Estimated by a model fitted to DFT

1. film of orthorhombic ZrSi (111) on rhombohedral perovskite LaCuO3 (11-20): ML-predicted r2SCAN+rVV10 work of separation 3.38 J m-2
2. film of trigonal Ag2F (10-10) on tetragonal Ba2Nb5O9 (001): ML-predicted r2SCAN+rVV10 work of separation 2.04 J m-2
3. film of rhombohedral Sb (01-15) on orthorhombic Li2PdO2 (001): ML-predicted r2SCAN+rVV10 (remark: this method failed a lab check: work of separation) work of separation 0.3 J m-2
4. film of tetragonal Mo5Si3 (100) on cubic MgAg (110): ML-predicted r2SCAN+rVV10 work of separation 2.68 J m-2